Surrogate-model predictions

We ran surrogate r2SCAN+rVV10 on the ZnF2(101) [P4_2/mnm]/Si2N2O(100) [Cmc2_1] interface and found that its work of separation is 2.7 J/m².

When Fm-3m Na2Se(110) on R-3m BaSiF6(10-10) is calculated with surrogate r2SCAN+rVV10, the work of separation is 0.5 J/m².

When the MgPd(100) [Pm-3m]/CrB4(100) [Pnnm] interface is calculated with surrogate r2SCAN+rVV10, the work of separation is 3.3 J/m².

We ran surrogate r2SCAN+rVV10 on the ScSb(100) [Fm-3m]/AuSn(10-11) [P6_3/mmc] interface and found that its work of separation is 1.2 J/m².

When the Nb2C(201) [Pnma]/TiN(100) [Fm-3m] interface is calculated with surrogate r2SCAN+rVV10, the work of separation is 3.3 J/m².

When P63/mmc Be(0001) on Pm-3m HfIr3(100) is calculated with surrogate r2SCAN+rVV10, the work of separation is 5.4 J/m².

When the CuGaSe2(110) [I-42d]/Rb3AuO(110) [Pm-3m] interface is calculated with surrogate r2SCAN+rVV10, the work of separation is 0.4 J/m².

When the SrHfO3(010) [Pnma]/FeSe2(101) [Pnnm] interface is calculated with surrogate r2SCAN+rVV10, the work of separation is 0.8 J/m².

We ran surrogate r2SCAN+rVV10 on the TiO2(101) [P4_2/mnm]/MgH2(101) [P4_2/mnm] interface and found that its work of separation is 2.2 J/m².

When a film of Y(0001) on MoSi2(110) is calculated with surrogate r2SCAN+rVV10 (remark: this method has passed no lab check, and failed one on pairs that react), the work of separation is 3.1 J/m².

We ran surrogate r2SCAN+rVV10 on the Ho(10-10) [P6_3/mmc]/Ta2N(11-2-1) [P-31m] interface and found that its work of separation is 3.4 J/m².

We ran surrogate r2SCAN+rVV10 on the Sr2Ge(100) [Pnma]/BaTe(100) [Fm-3m] interface and found that its work of separation is 0.7 J/m².

When the ScPt3(111) [Pm-3m]/V2AlC(0001) [P6_3/mmc] interface is calculated with surrogate r2SCAN+rVV10, the work of separation is 5.5 J/m².

When the AlB2(0001) [P6/mmm]/TiB2(10-11) [P6/mmm] interface is calculated with surrogate r2SCAN+rVV10, the work of separation is 3.4 J/m².

When a film of Ba(110) on MoB2(10−14) is calculated with surrogate r2SCAN+rVV10 (remark: this method has passed no lab check, and failed one on pairs that react), the work of separation is 2.1 J/m².

When Fm-3m HoS(100) on P-421c Pd4S(001) is calculated with surrogate r2SCAN+rVV10, the work of separation is 2.5 J/m².

When a film of La(111) on MgWO4(010) is calculated with surrogate r2SCAN+rVV10 (remark: this method failed a lab check: a work of adhesion's change between two substrates), the work of separation is 1.3 J/m².

When the Mo2C(010) [Pbcn]/AlP(110) [F-43m] interface is calculated with surrogate r2SCAN+rVV10 (remark: this method failed a lab check: work of separation), the work of separation is 2.8 J/m².

When the VB2(10-12) [P6/mmm]/Co2MnSn(100) [Fm-3m] interface is calculated with surrogate r2SCAN+rVV10, the work of separation is 5 J/m².

We ran surrogate r2SCAN+rVV10 on P4/mmm TiAl(001) on Pm-3m TaIr3(111) and found that its work of separation is 5.6 J/m².

We ran surrogate r2SCAN+rVV10 on the Mo2B(101) [I4/mcm]/NbIr(110) [P4/mmm] interface and found that its work of separation is 5.6 J/m².

We ran surrogate r2SCAN+rVV10 on C2/c BiVO4(010) on P42/nmc HfO2(001) and found that its work of separation is 2.2 J/m².

We ran surrogate r2SCAN+rVV10 on Fm-3m TiN(100) on F-43m VFeSb(100) (remark: this method failed a lab check: work of separation) and found that its work of separation is 2.3 J/m².

We ran surrogate r2SCAN+rVV10 on the LaSn3(100) [Pm-3m]/MgBr2(0001) [P-3m1] interface (remark: this method failed a lab check: work of separation) and found that its work of separation is 0.4 J/m².